Neither calculated nor measured, every value below is a machine-learned model's estimate of what the named method would find. Some random noise has been added.

The estimated DFT-HSE06 functional places the E_bind (positive = bound) for neutral defects for Nb on Ge's site next to interstitial Na in zinc-blende SiGe (F-43m, an ordered alloy) at about 0.8 eV.
Estimated DFT-HSE06 | a vacancy with two In and one Ge on neighbouring lattice sites in diamond cubic Si (Fd-3m, no. 227) (remark: all defects neutral) | overall binding energy | 4.1 eV
[estimated DFT-HSE06] The binding energy of the complex (neutral pair from neutral constituents, positive if bound) for an Y_Ge-La_Si pair in zinc-blende SiGe (modeled as an ordered alloy) is 2.78 eV.
The estimated DFT-HSE06 number for the E$_b$ for neutral defects (energy released on pairing) of a Fe–Sr defect pair (Fe$_{i}$–Sr$_{Si}$) in zinc-blende SiGe (F-43m, No. 216, ordered alloy phase) is 2.3 eV.
With estimated DFT-HSE06, the binding energy Eb (neutral pair from neutral constituents, energy cost of separating the pair) for the Pt_i-S_Ge complex in zincblende SiGe (ordered alloy phase) is 1.86 eV.
The overall cluster binding energy (all species neutral, positive when more stable than the fully separated parts) that estimated DFT-HSE06 assigns to a cluster of one Mg and one As substituted next to a vacancy in diamond-cubic germanium (Fd3̄m, no. 227) is 3.3 eV.
Estimated pair binding energy for neutral defects (positive if bound) for Ti on Ge's site next to interstitial H in diamond-cubic Ge (Fd-3m) (estimated DFT-HSE06): 1.30 eV.
Based on estimated DFT-HSE06, the trapping energy (energy released when the neutral cluster binds one more neutral interstitial) for a dopant-vacancy complex of composition C2V in diamond cubic Si (Fd-3m) after capturing interstitial Ag is estimated at 4.7 eV.
Note that the estimated DFT-HSE06 binding energy (positive if they attract) (between neutral defects) for interstitial Ag next to interstitial Li in diamond cubic Si (Fd-3m) is 0.8 eV.
The estimated DFT-HSE06 binding energy (positive if they attract) (between neutral defects) for a gallium substitutional adjacent to a boron interstitial defect in elemental silicon (Si) is 1.3 eV.
With exchange and correlation described by estimated DFT-HSE06, the binding energy Eb (neutral pair from neutral constituents, energy released on pairing) for H on Si's site next to interstitial Cr in zinc-blende SiGe (F-43m, an ordered alloy) is about 2.1 eV.
Evaluating the Eb (positive means attraction) for neutral defects for substitutional niobium next to substitutional strontium in diamond-cubic Ge with estimated DFT-HSE06 gives 2.9 eV.
